RbBaTiTaO₆ (I4/mmm), Oᵢ
functional: ML-HSE06
remark: further charges may be stable
E(+1/0) - E_VBM: 0.83 eV

YBiGa₂O₆ (Imm2)
functional: ML-r2SCAN
high-frequency dielectric constant: 4.88

HfRu–InAlAs₂(110) interface
functional: ML-r2SCAN with HSE06 band edges
remark: this method failed a lab check
n-SBH: 0.44 eV

P3̄m1 BaMg₂Bi₂(101̄1)/C2/m CuNbO₃(110)
functional: ML-r2SCAN+rVV10
remark: this method failed a lab check
W_sep: 0.92 J m⁻²

amorphous Pr0.8Sc0.2O1.5 on GaN
functional: ML-r2SCAN with hybrid band edges
remark: a learned potential made the glass; this method failed a lab check; 4f levels left out
conduction-band offset ΔE_c (barrier for electrons): 1.52 eV

Fm3̄m YP(100)/Pnma ScAlO₃(100)
functional: ML-r2SCAN+rVV10
remark: this method failed a lab check
W_sep: 1.03 J m⁻²

ordered La₂Si₀.₅Ge₀.₅NiO₅ (C2/m)
functional: ML-r2SCAN+U, with HSE06's ε∞
static relative permittivity: 25.7

Mg₂SeCl₂(011) surface (Ibam)
functional: ML-r2SCAN+rVV10
surface energy per unit area: 0.36 J m⁻²